Output of a DFT surrogate for known or invented materials (not calculations).

| formula | symmetry | case | functional | remark | result |
|---|---|---|---|---|---|
| Al0.0625Ga0.9375N/ZnO on GaN(0001) | - | - | ML-HSE06 + SOC | this method failed a lab check | electron barrier from the first layer into the second -0.46 eV |
| NiIrSb | P63/mmc | - | ML-r2SCAN | - | bulk modulus 197 GPa |
| HfMoSb | I4/mmm | (0 0 1) face | ML-r2SCAN | - | work function 3.87 eV |
| GeTe (100) (Fm-3m) deposited on AlP (110) (F-43m) | - | - | ML-r2SCAN+rVV10 with HSE06 band edges | - | valence offset (film less substrate) 1.46 eV |
| Mg2(SO4)S | Imma | - | ML-r2SCAN+rVV10 | - | mean electron effective mass 0.83 electron masses |
| TlCdMoF6 | P-31c | (11-20) face, from the bulk band edges | ML-HSE06 | - | ionization potential 6.24 eV |
| In0.4375Al0.5Ga0.0625Sb–Al0.9375Ga0.0625Sb heterointerface grown on GaSb(001) | - | - | ML-HSE06 + SOC | this method failed a lab check | hole barrier from the first layer into the second 0.32 eV |
| LuAsRe2 | Pnma | (2 1 0) face | ML-r2SCAN | - | work function 4.03 eV |